Values estimated by a neural network:

* interface between ScH₂ and CdTe(001): ML-r2SCAN meta-GGA specific interfacial energy 0.02 J m-2
* NbMnNi14 [P4/mmm]: ML-r2SCAN meta-GGA K0 207 GPa
* face-centered cubic Rh(100) deposited on rhombohedral BaTiF₆(11-20): ML-r2SCAN+rVV10 (remark: this method failed a lab check) ideal work of separation 0.47 J m-2
* Pt5Ga3 on β-Ga2O3(100): ML-r2SCAN meta-GGA specific interfacial energy 1.31 J m-2
* SrY2S4 [Cmcm], La on Sr's site: ML-HSE06 hybrid DFT (remark: further charges may be stable) donor level (0/+1) above Ev 2.27 eV
* Zr3W2N6 [R-3m], (0001) surface: ML-r2SCAN meta-GGA r²SCAN ΔE_ads(S) -0.25 eV
* SrGe(AsO₄)₂ [C2/m]: ML-r2SCAN meta-GGA valence-band hole effective mass 2.23 m_e
* orthorhombic ScAlO₃(100)/rhombohedral GeSb₂Te₄(0001) heterointerface, lattice match 2: ML-r2SCAN+rVV10 with HSE06 band edges Ev(ScAlO₃) - Ev(GeSb₂Te₄) -3.13 eV
* GeMnO₃(10-14) surface [R-3c]: ML-r2SCAN+U valence band maximum below the vacuum level 5.93 eV
* MgHf₄O₉ [C2/m]: ML-r2SCAN+U average linear thermal expansivity at T = 300 K 7.0 ppm/°C
* Ti6Nb2AlIn3 [P4/nmm]: ML-r2SCAN meta-GGA unscreened plasma frequency 2.27 eV
* Y₆MnAl₂ [P-62m]: ML-r2SCAN meta-GGA estimated E_gap 0.00 eV
* Li₄PdMnO₆ [C2]: ML-r2SCAN meta-GGA valence-band hole effective mass 4.2 m_e
* Al₀.₈₁₂₅Ga₀.₁₈₇₅As₀.₈₁₂₅P₀.₁₈₇₅/Si₀.₀₉₃₇₅Ge₀.₉₀₆₂₅ heterostructure on Al₀.₅Ga₀.₅P(001): ML-HSE06+SOC (remark: this method failed a lab check) Ev(Al₀.₈₁₂₅Ga₀.₁₈₇₅As₀.₈₁₂₅P₀.₁₈₇₅) - Ev(Si₀.₀₉₃₇₅Ge₀.₉₀₆₂₅) -1.19 eV
* fcc copper, dilute Ti solute: ML-r2SCAN meta-GGA solution enthalpy referenced to the pure solute element 0.26 eV
* corundum-type Ga₂O₃(01−12)–Sr(111) interface: ML-r2SCAN+rVV10 with HSE06 band edges n-type barrier height 0.32 eV
* (O₂)CoH₅ [C2]: ML-r2SCAN+rVV10 and HSE06 optical permittivity ε_opt 2.72
* SrAgGaTe₃ [Pnma], vacant gallium site (VGa), at the allowed chemical potentials that minimize its formation energy: ML-r2SCAN+rVV10 with HSE06 band edges (remark: further charges may be stable) energy of defect formation with the Fermi level at the gap centre 0.94 eV
* AgFeSe₂ [Pbcn], chlorine atom occupying a selenium lattice site (ClSe): ML-r2SCAN+rVV10 with HSE06 band edges (remark: further charges may be stable) acceptor level (-1/0) above Ev 1.21 eV
* interface between Tl and α-Ga₂O₃(0001): ML-r2SCAN with HSE06 band edges (remark: this method failed a lab check) n-type barrier height 1.49 eV
* Y2CdSi2S8 [C2/c]: ML-HSE06 hybrid DFT optical permittivity ε_opt 5.50
* Y₂WO₅ [P4/m]: ML-HSE06 hybrid DFT formation energy per atom -3.05 eV atom⁻¹
* CeNi₂Sb₂ [P4/nmm], neutral vacant antimony site (VSb), in the antimony-rich limit: ML-r2SCAN meta-GGA formation energy E_f 1.77 eV